Q: What does ML-r²SCAN give for ZrMo2O8 [Pmn21] (remark: without LO-TO splitting)?
A: The top zone-centre optical mode is 1030 1/cm.

Task: estimate the ML-r2SCANh result for Ac5Sc3Al2S5O10 [Pc] (remark: without LO-TO splitting).
Answer: top zone-centre optical mode 784 1/cm

Task: estimate the ML-r²SCAN result for Br₂O₁₁Te₄Zr₂ [P1̄] (remark: without LO-TO splitting).
Answer: top zone-centre optical mode 866 1/cm

Task: estimate the ML-r2SCAN+rVV10 result for In5AsP4 [P21] (remark: without LO-TO splitting).
Answer: top zone-centre optical mode 335 1/cm

Task: estimate the ML-r²SCAN result for Mg₂O₈Sn₃ [C2/m] (remark: without LO-TO splitting).
Answer: top zone-centre optical mode 667 1/cm

Q: What does ML-r²SCAN give for AsO₁₂Si₃SrY₂ [C2/c] (remark: without LO-TO splitting)?
A: The top zone-centre optical mode is 1058 1/cm.

Q: What does ML-r2SCAN+rVV10 give for K2BeSiS4 [P-1] (remark: without LO-TO splitting)?
A: The top zone-centre optical mode is 642 1/cm.

Task: estimate the ML-r²SCAN result for olivine-type GeNaO₄Tb (remark: without LO-TO splitting).
Answer: top zone-centre optical mode 836 1/cm

Q: What does ML-r2SCAN+rVV10 give for GeI₈Na₆ [Fm3̄m] (remark: without LO-TO splitting)?
A: The top zone-centre optical mode is 167 1/cm.

Task: estimate the ML-r²SCAN result for CaZn2Ga2N4 [Cm] (remark: without LO-TO splitting).
Answer: top zone-centre optical mode 692 1/cm

Task: estimate the ML-r²SCAN result for BiIrSc₄ [P2₁/m] (remark: without LO-TO splitting).
Answer: top zone-centre optical mode 272 1/cm

Q: What does ML-r²SCAN give for MoNa₂O₆Ti [P1̄] (remark: without LO-TO splitting)?
A: The top zone-centre optical mode is 923 1/cm.

Q: What does ML-r2SCANh give for MoO₁₁RbSc₅ [Pca2₁] (remark: without LO-TO splitting)?
A: The top zone-centre optical mode is 840 1/cm.

Task: estimate the ML-r²SCAN result for GaN₃Sc₂ [Cmc2₁] (remark: without LO-TO splitting).
Answer: top zone-centre optical mode 691 1/cm

Task: estimate the ML-PBE0 result for O₇Pt₂Rh₂ [Fd3̄m] (remark: without LO-TO splitting).
Answer: top zone-centre optical mode 728 1/cm

Task: estimate the ML-r²SCAN result for O₇OsTl₂Y [Cmmm] (remark: without LO-TO splitting).
Answer: top zone-centre optical mode 767 1/cm

Task: estimate the ML-r²SCAN result for Al₂OSe₂ [R3̄m] (remark: without LO-TO splitting).
Answer: top zone-centre optical mode 762 1/cm

Task: estimate the ML-r²SCAN result for Ba₃LaO₉Ru₂ [Pmc2₁] (remark: without LO-TO splitting).
Answer: top zone-centre optical mode 757 1/cm

Q: What does ML-r2SCAN0 give for F₄GaTl [I4/mcm] (remark: without LO-TO splitting)?
A: The top zone-centre optical mode is 589 1/cm.

Q: What does ML-r²SCAN give for F₂Gd₂OSe [P6₃/m] (remark: without LO-TO splitting)?
A: The top zone-centre optical mode is 518 1/cm.

Task: estimate the ML-r²SCAN result for BiNaO₃Sr [P2₁/c] (remark: without LO-TO splitting).
Answer: top zone-centre optical mode 599 1/cm

Task: estimate the ML-r2SCAN+rVV10 result for As₂Ca₅OSe [Cmc2₁] (remark: without LO-TO splitting).
Answer: top zone-centre optical mode 440 1/cm

Task: estimate the ML-r2SCAN+U+rVV10 result for CoGeSe [C2/m] (remark: without LO-TO splitting).
Answer: top zone-centre optical mode 327 1/cm

Q: What does ML-r2SCAN+U give for Y2NiGeO6 [P21/c] (remark: without LO-TO splitting)?
A: The top zone-centre optical mode is 682 1/cm.

Q: What does ML-r2SCAN+rVV10 give for CaS₅Sn₂ [P1̄] (remark: without LO-TO splitting)?
A: The top zone-centre optical mode is 375 1/cm.

Task: estimate the ML-r²SCAN result for Zr4SiN2 [Cmcm] (remark: without LO-TO splitting).
Answer: top zone-centre optical mode 546 1/cm

Q: What does ML-HSEsol give for Po₃Te₈Ti [Ia3̄] (remark: without LO-TO splitting)?
A: The top zone-centre optical mode is 201 1/cm.

Task: estimate the ML-r²SCAN result for IrNi₃Sr₄ [Fd3̄m] (remark: without LO-TO splitting).
Answer: top zone-centre optical mode 225 1/cm

Task: estimate the ML-r2SCAN+rVV10 result for PdBi3 [Pnma] (remark: without LO-TO splitting).
Answer: top zone-centre optical mode 157 1/cm

Task: estimate the ML-r²SCAN result for CaO₈Ta₂Zr [I4̄m2] (remark: without LO-TO splitting).
Answer: top zone-centre optical mode 873 1/cm

Q: What does ML-r²SCAN give for CaLiMoO₆Y [Cc] (remark: without LO-TO splitting)?
A: The top zone-centre optical mode is 835 1/cm.

Q: What does ML-r2SCAN+U give for AlFe₂IrO₆ [R3] (remark: without LO-TO splitting)?
A: The top zone-centre optical mode is 691 1/cm.